Sr3ZnTa2O9 (space group P-3m1), (01-12) surface, from the bulk band edges | ML-hybrid DFT (HSE06) | ionization potential 6.77 eV
Li6MgTe4 (space group Fd-3m, No. 227), (311) surface, from the bulk band edges | ML-hybrid DFT (HSE06) | ionization potential 5.36 eV
CrVS4 (space group C2, No. 5), (10-1) surface, from the bulk band edges | ML-r2SCAN+rVV10 | ionization potential 6.08 eV
Be2AlCN (space group P63/mmc, No. 194), (10-14) surface, from the bulk band edges | ML-DFT (r2SCAN) | ionization potential 4.18 eV
Mg3LiH7 (space group P63/mmc, No. 194), (11-20) surface, from the bulk band edges | ML-DFT (r2SCAN) | ionization potential 5.88 eV
SrPdF4 (space group I4/mcm, No. 140), (112) surface, from the bulk band edges | ML-DFT (r2SCAN) | ionization potential 6.52 eV
Ba2BiAlTe3Se2 (space group Pnma, No. 62), (101) surface, from the bulk band edges | ML-hybrid DFT (HSE06) | ionization potential 5.37 eV
Sr2Pb3O8 (space group I4/mmm), (101) surface, from the bulk band edges | ML-hybrid DFT (HSE06) | ionization potential 6.77 eV
CsPbI3 (space group Cm), (11-2) surface, from the bulk band edges | ML-r2SCAN+rVV10 | ionization potential 5.65 eV
SrCaNbN3 (space group P1, No. 1), (10-1) surface, from the bulk band edges | ML-hybrid DFT (HSE06) | ionization potential 3.26 eV
Sr6Sb3P (space group P21/c), (001) surface, from the bulk band edges | ML-r2SCAN+rVV10 | ionization potential 3.24 eV
NaTlO (space group C2/m, No. 12), (31-1) surface, from the bulk band edges | ML-DFT (r2SCAN) | ionization potential 3.82 eV
BeGaAlO4 (space group R-3, No. 148), (0001) surface, from the bulk band edges | ML-hybrid DFT (HSE06) | ionization potential 7.98 eV
Sr16V12O39 (space group P1), (111) surface, from the bulk band edges | ML-DFT (r2SCAN) | ionization potential 2.99 eV
CdSiAsP (space group I212121, No. 24), (001) surface, from the bulk band edges | ML-hybrid DFT (HSE06) | ionization potential 5.74 eV
CaLaGa3O7 (space group P-4m2, No. 115), (112) surface, from the bulk band edges | ML-hybrid DFT (HSE06) | ionization potential 7.35 eV
Mn3Si2GeO12 (space group Cmmm), (100) surface, from the bulk band edges | ML-r2SCAN+U | ionization potential 7.86 eV
Fr2RbYF6 (space group Fm-3m, No. 225), (110) surface, from the bulk band edges | ML-DFT (r2SCAN) | ionization potential 7.87 eV
NaCaAs2(HNO4)2(NO4) (space group C2/c, No. 15), (110) surface, from the bulk band edges | ML-r2SCAN+U | ionization potential 7.78 eV
Bi2Si2O7 (space group P-1), (01-1) surface, from the bulk band edges | ML-hybrid DFT (HSE06) | ionization potential 7.36 eV
C15H11BrN2O (space group P-1, No. 2), (001) surface, from the bulk band edges | ML-hybrid DFT (HSE06) | ionization potential 5.86 eV
CoRhO2 (space group P63/mmc, No. 194), (21-30) surface, from the bulk band edges | ML-hybrid DFT (HSE06) | ionization potential 5.45 eV
Li2B2Ti3O10 (space group I4/mmm, No. 139), (001) surface, from the bulk band edges | ML-hybrid DFT (HSE06) | ionization potential 7.43 eV
Fe4P6ON12 (space group I-43m, No. 217), (110) surface, from the bulk band edges | ML-DFT (r2SCAN) | ionization potential 5.74 eV